A fitted model's guesses for real and hypothetical materials:

When the orthorhombic AlGaN2(010) [wurtzite (10-10)]/hexagonal BaAgSb(11-20) interface, fit 2 is calculated with ML-r2SCAN+rVV10 (remark: this method failed a lab check), the work per unit area to separate the interface into two free surfaces is 1.2 J/m².

We ran ML-r2SCAN+rVV10 on the C11b TaNi2(001)/orthorhombic Cr3C2(001) interface (remark: this method failed a lab check) and found that its work per unit area to separate the interface into two free surfaces is 5.1 J/m².

We ran ML-r2SCAN+rVV10 on P-3m1 PtSe2(0001) on Pnma NiGe(001) (remark: this method failed a lab check) and found that its work per unit area to separate the interface into two free surfaces is 0.9 J/m².

When the tetragonal CuAl2(110)/trigonal TiTe2(0001) interface is calculated with ML-r2SCAN+rVV10 (remark: this method failed a lab check), the work per unit area to separate the interface into two free surfaces is 0.7 J/m².

We ran ML-r2SCAN+rVV10 on the hexagonal Cr2AlC(0001)/tetragonal Nb4O5(100) interface (remark: this method failed a lab check) and found that its work per unit area to separate the interface into two free surfaces is 4.0 J/m².

We ran ML-r2SCAN+rVV10 on the rutile-type IrO2(100)/tetragonal Sr2TiO4(001) interface, fit 2 (remark: this method failed a lab check) and found that its work per unit area to separate the interface into two free surfaces is 1.1 J/m².

We ran ML-r2SCAN+rVV10 on the tetragonal CdZnTe2(112) [zincblende (110)]/hexagonal AlN(10-10) interface (remark: this method failed a lab check) and found that its work per unit area to separate the interface into two free surfaces is 0.9 J/m².

When the cubic HfN(100)/cubic Nb3Pt(111) interface is calculated with ML-r2SCAN+rVV10 (remark: this method failed a lab check), the work per unit area to separate the interface into two free surfaces is 3.4 J/m².

We ran ML-r2SCAN+rVV10 on Fm-3m Ar(110) on P6422 TaSi2(10-10) (remark: this method failed a lab check) and found that its work per unit area to separate the interface into two free surfaces is 0.3 J/m².

We ran ML-r2SCAN+rVV10 on P212121 ZnO2H2(001) on Pnma NiSi(001) (remark: this method failed a lab check) and found that its work per unit area to separate the interface into two free surfaces is 1.9 J/m².

We ran ML-r2SCAN+rVV10 on the zircon-type HfSiO4(100)/cubic HfO2(111) interface, fit 2 (remark: this method failed a lab check) and found that its work per unit area to separate the interface into two free surfaces is 1.9 J/m².

When the tetragonal Ga2AsP(100) [zincblende (110)]/cubic CaO(100) interface is calculated with ML-r2SCAN+rVV10 (remark: this method failed a lab check), the work per unit area to separate the interface into two free surfaces is 0.6 J/m².

When the orthorhombic CaAg(010)/orthorhombic BaCl2(001) interface is calculated with ML-r2SCAN+rVV10 (remark: this method failed a lab check), the work per unit area to separate the interface into two free surfaces is 0.5 J/m².

When the cubic LaMg(100)/cubic TiPtSn(100) interface is calculated with ML-r2SCAN+rVV10 (remark: this method failed a lab check), the work per unit area to separate the interface into two free surfaces is 2.5 J/m².

When P41212 MgAs4(101) on Fm-3m MgO(100), fit 2 is calculated with ML-r2SCAN+rVV10 (remark: this method failed a lab check), the work per unit area to separate the interface into two free surfaces is 0.5 J/m².

When Pn-3m Cu2O(110) on Pnma BaCu2Se2(101) is calculated with ML-r2SCAN+rVV10 (remark: this method failed a lab check), the work per unit area to separate the interface into two free surfaces is 1.5 J/m².

We ran ML-r2SCAN+rVV10 on the trigonal Ge2Sb2Te5(0001)/rhombohedral Bi2Se3(0001) interface (remark: this method failed a lab check) and found that its work per unit area to separate the interface into two free surfaces is 0.3 J/m².

When the cubic LaRh2(100)/orthorhombic CdP2(100) interface is calculated with ML-r2SCAN+rVV10 (remark: this method failed a lab check), the work per unit area to separate the interface into two free surfaces is 2.3 J/m².

We ran ML-r2SCAN+rVV10 on the rhombohedral CaMgC2O6(10-14)/tetragonal Hg2GeSe4(001) interface (remark: this method failed a lab check) and found that its work per unit area to separate the interface into two free surfaces is 0.3 J/m².

When the antifluorite Ir2P(110)/orthorhombic NiGe(011) interface is calculated with ML-r2SCAN+rVV10 (remark: this method failed a lab check), the work per unit area to separate the interface into two free surfaces is 2.9 J/m².

We ran ML-r2SCAN+rVV10 on the t-HfO2(001)/zircon-type ZrSiO4(100) interface (remark: this method failed a lab check) and found that its work per unit area to separate the interface into two free surfaces is 2.0 J/m².

When the orthorhombic PtSi(101)/cubic TiN(100) interface, fit 2 is calculated with ML-r2SCAN+rVV10 (remark: this method failed a lab check), the work per unit area to separate the interface into two free surfaces is 1.7 J/m².

When the delafossite PtCoO2(0001)/cubic InP(110) interface is calculated with ML-r2SCAN+rVV10 (remark: this method failed a lab check), the work per unit area to separate the interface into two free surfaces is 3.7 J/m².

We ran ML-r2SCAN+rVV10 on the monoclinic NbTe2(20-1)/trigonal BaMg2P2(0001) interface (remark: this method failed a lab check) and found that its work per unit area to separate the interface into two free surfaces is 0.5 J/m².

When the cubic Mg2Si(110)/NaCl-type NaI(110) interface, fit 2 is calculated with ML-r2SCAN+rVV10 (remark: this method failed a lab check), the work per unit area to separate the interface into two free surfaces is 0.6 J/m².

We ran ML-r2SCAN+rVV10 on the face-centered cubic Au(111)/tetragonal TiAl(001) interface (remark: this method failed a lab check) and found that its work per unit area to separate the interface into two free surfaces is 4.4 J/m².

We ran ML-r2SCAN+rVV10 on the tetragonal ZnF2(100)/orthorhombic CsS(101) interface, fit 2 (remark: this method failed a lab check) and found that its work per unit area to separate the interface into two free surfaces is 0.4 J/m².

We ran ML-r2SCAN+rVV10 on the body-centered cubic V(100)/tetragonal BiOF(001) interface (remark: this method failed a lab check) and found that its work per unit area to separate the interface into two free surfaces is 1.7 J/m².

When I-42d ZnSnP2(110) on P2/c InTaO4(010) is calculated with ML-r2SCAN+rVV10 (remark: this method failed a lab check), the work per unit area to separate the interface into two free surfaces is 1.1 J/m².

When the cubic Laves phase NdMg2(110)/CsCl-type TbMg(100) interface is calculated with ML-r2SCAN+rVV10 (remark: this method failed a lab check), the work per unit area to separate the interface into two free surfaces is 1.9 J/m².

When the orthorhombic CaSnO3(100)/tetragonal Ga2Te5(100) interface is calculated with ML-r2SCAN+rVV10 (remark: this method failed a lab check), the work per unit area to separate the interface into two free surfaces is 0.5 J/m².

We ran ML-r2SCAN+rVV10 on the orthorhombic TiGe2(001)/cubic LaB6(111) interface, fit 2 (remark: this method failed a lab check) and found that its work per unit area to separate the interface into two free surfaces is 1.9 J/m².